Properties predicted by machine learning:

| formula | functional | remark | energy of formation (E_form) [eV atom⁻¹] |
|---|---|---|---|
| amorphous As43Te57 | ML-r²SCAN+D3 | a learned potential made the glass | 0.12 |